solid solution of chromium in cobalt at a temperature of 650 K by ML-r2SCAN => free energy change per solute atom on segregation from the bulk to grain boundaries -0.20 eV
solid solution of hydrogen in cobalt at a temperature of 450 K by ML-r2SCAN => free energy change per solute atom on segregation from the bulk to grain boundaries -0.24 eV
solid solution of cobalt in titanium at a temperature of 700 K by ML-r2SCAN => free energy change per solute atom on segregation from the bulk to grain boundaries -0.66 eV
solid solution of technetium in copper at a temperature of 750 K by ML-r2SCAN => free energy change per solute atom on segregation from the bulk to grain boundaries -0.29 eV
solid solution of bismuth in cobalt at a temperature of 400 K by ML-r2SCAN => free energy change per solute atom on segregation from the bulk to grain boundaries -1.07 eV
S in Ni at 500 K by ML-r2SCAN => free energy change per solute atom on segregation from the bulk to grain boundaries -1.26 eV
solid solution of tin in molybdenum at a temperature of 600 K by ML-r2SCAN => free energy change per solute atom on segregation from the bulk to grain boundaries -0.92 eV
solid solution of oxygen in titanium at a temperature of 550 K by ML-r2SCAN => free energy change per solute atom on segregation from the bulk to grain boundaries -0.09 eV